Estimated by a model fitted to DFT

ML-predicted DFT-HSE06 run on ZrO2 (P42/nmc), Sn migration by the interstitial mechanism, tetragonal, charge +4 finished: migration barrier = 2.61 eV
ML-estimated DFT-r2SCAN run on ZnTe (zinc telluride) (F-43m), Ge diffusing interstitially, zinc-blende, neutral charge state finished: migration barrier = 0.51 eV
ML-DFT-r2SCAN run on HfO2 (P21/c), Br migration by the vacancy mechanism, monoclinic, on O's site, paired with a vacancy of O, charge +3 finished: migration barrier = 2.3 eV
ML-estimated DFT-r2SCAN run on AlN (aluminium nitride) (P63mc), Pt diffusing interstitially, wurtzite, 1+ charge state finished: migration barrier = 1.18 eV
ML-DFT-HSE06 run on ZnS (zinc monosulfide) (F-43m), Ta diffusing interstitially, zinc-blende, 1+ charge state finished: migration barrier = 1.21 eV
surrogate DFT-r2SCAN run on Si (elemental silicon) (Fd-3m), Va_Si-mediated Ni_Si diffusion, diamond-cubic, 1- charge state finished: migration barrier = 1.17 eV
estimated DFT-r2SCAN run on AlAs (aluminium arsenide) (F-43m), Va_As-mediated C_As diffusion, zinc-blende, 2+ charge state finished: migration barrier = 2.35 eV
surrogate DFT-r2SCAN run on GaAs (F-43m), W migration by the vacancy mechanism, zinc-blende, on Ga's site, paired with a vacancy of Ga, charge 0 finished: migration barrier = 2.19 eV
surrogate DFT-r2SCAN run on GaP (gallium monophosphide) (F-43m), Pd diffusing interstitially, zinc-blende, neutral charge state finished: migration barrier = 0.44 eV
ML-DFT-HSE06 run on Ge (Fd-3m), Mn migration by the interstitial mechanism, diamond-cubic, charge +2 finished: migration barrier = 0.53 eV
estimated DFT-HSE06 run on CdTe (cadmium(II) telluride) (F-43m), Va_Cd-mediated Sn_Cd diffusion, zinc-blende, neutral charge state finished: migration barrier = 1.47 eV
ML-DFT-r2SCAN run on Cu2O (Pn-3m), Co migration by the interstitial mechanism, cuprite, charge 0 finished: migration barrier = 0.5 eV
ML-predicted DFT-r2SCAN run on TiO2 (titanium(IV) oxide) (I41/amd), Va_Ti-mediated Be_Ti diffusion, anatase, 6- charge state finished: migration barrier = 1.72 eV
estimated DFT-r2SCAN run on TiC (titanium(IV) carbide) (Fm-3m), Va_C-mediated Re_C diffusion, rock-salt finished: migration barrier = 4.55 eV
ML-predicted DFT-r2SCAN run on Al2O3 (R-3c), Cu migration by the interstitial mechanism, corundum, charge 0 finished: migration barrier = 1.45 eV
ML-estimated DFT-r2SCAN run on SiC (carborundum) (P63mc), Va_C-mediated N_C diffusion, 4H, 3+ charge state finished: migration barrier = 4.46 eV
ML-DFT-r2SCAN run on SnO2 (tin(IV) oxide) (P42/mnm), Br diffusing interstitially, rutile, 3+ charge state finished: migration barrier = 1.17 eV
ML-DFT-r2SCAN run on GeO2 (germanium(IV) oxide) (P3121), Cr diffusing interstitially, α-quartz, neutral charge state finished: migration barrier = 1 eV
surrogate DFT-r2SCAN run on indium gallium arsenide (InGaAs2) (P-4m2), Va_As-mediated Se_As diffusion, ordered zinc-blende, 2- charge state finished: migration barrier = 2.71 eV
surrogate DFT-r2SCAN run on GaN (gallium mononitride) (P63mc), Pd diffusing interstitially, wurtzite, 1+ charge state finished: migration barrier = 0.86 eV
ML-DFT-r2SCAN run on YOF (yttrium oxide fluoride) (R-3m), Ti diffusing interstitially, rhombohedral, 2+ charge state finished: migration barrier = 1.74 eV
surrogate DFT-r2SCAN run on BeO (beryllium monoxide) (P63mc), Va_O-mediated Br_O diffusion, wurtzite, 3+ charge state finished: migration barrier = 2.89 eV
ML-DFT-HSE06 run on Ga2O3 (gallium sesquioxide) (C2/m), Va_O-mediated N_O diffusion, β-phase, 3+ charge state finished: migration barrier = 1.99 eV
ML-estimated DFT-r2SCAN run on ZnSe (zinc monoselenide) (F-43m), Ge diffusing interstitially, zinc-blende, 2- charge state finished: migration barrier = 0.94 eV
estimated DFT-r2SCAN run on C (carbon) (Fd-3m), Zn diffusing interstitially, diamond-cubic, 2+ charge state finished: migration barrier = 2.07 eV
estimated DFT-r2SCAN run on ZrSiO4 (zirconium(IV) silicate) (I41/amd), Va_O-mediated Se_O diffusion, zircon-type, 2+ charge state finished: migration barrier = 2.89 eV
surrogate DFT-r2SCAN run on SiO2 (P3221), Re migration by the interstitial mechanism, α-quartz, charge +1 finished: migration barrier = 1.41 eV
ML-DFT-r2SCAN run on NiSi2 (nickel disilicide) (Fm-3m), Va_Si-mediated O_Si diffusion, fluorite-type finished: migration barrier = 1.79 eV
estimated DFT-r2SCAN run on GeSi (F-43m), Zn diffusing interstitially, ordered zinc-blende, 1+ charge state finished: migration barrier = 0.48 eV
ML-predicted DFT-HSE06 run on BAs (boron monoarsenide) (F-43m), Va_B-mediated Cd_B diffusion, zinc-blende, 4- charge state finished: migration barrier = 4.03 eV
estimated DFT-HSE06 run on ZnO (P63mc), Ti migration by the interstitial mechanism, wurtzite, charge +1 finished: migration barrier = 1.11 eV